# Surrogate-model predictions for materials that may not exist (not calculations)

We ran ML-r²SCAN+rVV10 on a film of cubic ScPt(110) on cubic copper(110), lattice match 4 (remark: this method failed a lab check) and found that its interfacial work of separation is 2.93 J/m2. We ran ML-r²SCAN+U+rVV10 on KMnNiI5 in P2_12_12_1 (at a temperature of 300 K) and found that its lattice thermal conductivity κ_pure of isotopically pure material is 0.37 W/(m K). We ran ML-r²SCAN on the (100) surface of LaMn3Ni12 in P4/mmm and found that its E_surf is 1.89 J/m2. When the (Y_Ga + Ga_Y) defect complex in Y2Ir3Ga in R-3m (charge: 0) is calculated with ML-r²SCAN, the formation energy of a close antisite pair is 1.89 eV. When glassy Si0.36Sc0.34Al0.3O1.68 is calculated with ML-HSE06 (remark: a learned potential made the glass), the predicted band gap including tail states is 5.53 eV. When a cobalt(0001)/hafnium silicate (101) stack is calculated with ML-r²SCAN+rVV10 with HSE06 band edges, the electron barrier height is 3.73 eV. When Ti10Sn3Ge3As2 in C2/m is calculated with ML-r²SCAN, the electron-phonon resistivity at 300 K is 101 μΩ cm. We ran ML-r²SCAN on glassy Si0.63Sr0.27Sc0.07Ti0.03O1.7 (remark: a learned potential made the glass) and found that its form. energy is -3.11 eV atom⁻¹. We ran ML-r²SCAN+rVV10 on a film of rhombohedral RbSmS2(10-14) on rhombohedral tellurium trioxide (0001), lattice match 3 (remark: this method failed a lab check) and found that its interfacial work of separation is 1.99 J/m2. We ran ML-r²SCAN on a-Al2O3 covered by Hf3Sn, with 2 O/nm² at the interface (remark: a learned potential made the glass; this method failed a lab check) and found that its effective gate work function φ_m,eff is 3.77 eV. When glassy silicon zirconium calcium oxynitride (Si0.69Zr0.22Ca0.09O1.015N0.596) is calculated with ML-r²SCAN+rVV10 (remark: a learned potential made the glass), the mass density ρ_m is 3.36 g/cm³. When monolayer α-In2Se3 (tetrahedral In down) on In(101) is calculated with ML-r²SCAN+rVV10, the ideal work of separation (unrelaxed) is 0.32 J/m2. When amorphous Hf55Ti31La14 oxide is calculated with ML-r²SCAN+rVV10 (remark: a learned potential made the glass), the Young modulus is 127 GPa. When TaNb2VAu2N2 in P-42m is calculated with ML-PBEsol, the shear modulus is 85 GPa. We ran ML-r²SCAN on the (211) surface of CuNi3O4 in I4/mmm (from the bulk band edges) and found that its IP is 4.52 eV. When a potassium metaantimonate/NaNb0.75Ta0.25O3 heterostructure, (001) orientation, at the in-plane lattice constant of SrZr0.5Hf0.5O3 is calculated with an ML model of a dielectric-dependent hybrid + spin-orbit coupling (remark: this method failed a lab check), the valence band offset (KSbO3 relative to NaTa0.25Nb0.75O3) is -0.26 eV. We ran ML-HSE06 + spin-orbit coupling on a Ga0.375In0.625As/Mg0.6875Zn0.3125Te heterostructure, (001) orientation, at the in-plane lattice constant of CdSe (remark: this method failed a lab check) and found that its valence band offset (In0.625Ga0.375As relative to Zn0.3125Mg0.6875Te) is 0.58 eV. When Na2Pa2Pd2PbSeS7 in P2_1/c is calculated with ML-r²SCAN+rVV10, the isotope-pure κ_ph at T = 300 K, averaged over directions (BTE, r2SCAN) is 0.88 W/(m K). We ran ML-r²SCAN+rVV10 on two-layer NiSO3 (remark: this method failed a lab check) and found that its work of adhesion is 0.326 J/m2. We ran ML-r²SCAN+rVV10 on the (201) surface of Dy2MgSi2 in P4/mbm and found that its E_surf is 1.53 J/m2. We ran ML-r²SCAN+rVV10 on the α-In2Se3 monolayer (tetrahedral indium down)/antimony(01-12) interface and found that its ideal work of separation (unrelaxed) is 0.28 J/m2. When Hf3PAs in Cmcm is calculated with ML-r²SCAN, the predicted electronic band gap is 0.00 eV. When Mg(0001) on Sc-ended ScB2(0001) (aluminium diboride structure) is calculated with ML-r²SCAN+rVV10 (remark: this method failed a lab check), the interfacial work of separation is 1.92 J/m2. We ran ML-HSE06 on Mn3S4 in Cmmm and found that its predicted electronic band gap is 0.00 eV.